La16YSc3Al8Tl4O48 in P1 by ML-r2SCAN (remark: without LO-TO splitting) → highest phonon wavenumber at q = 0 (without LO–TO splitting) 725 1/cm
Ca3Ag4In4 in Immm by ML-r2SCAN → free-carrier plasma frequency 4.61 eV
W5Si3/Ge(110) Schottky junction by ML-r2SCAN with HSE06 band edges (remark: this method failed a lab check) → Ec − EF at the interface 0.58 eV
Tl4In2BiSbS8 in R-3m by ML-HSE06+D3 → ΔEf -0.48 eV/atom
MoNi4 on ZnTe(001) by ML-r2SCAN → γ_int 1.23 J/m^2
LiScOS in R3m by ML-r2SCAN → ion-clamped dielectric constant (r²SCAN) 5.18
Na2B2S5 in Pnma, vacancy on the B sublattice by ML-r2SCAN+rVV10 with HSE06 band edges (remark: further charges may be stable) → (0/+1) defect level above the top of the valence band 0.97 eV
glassy La2O3-Y2O3-Al2O3 (molar ratio 76:14:10) by ML-r2SCAN+rVV10 (remark: a learned potential made the glass) → Young's modulus (Y) 83 GPa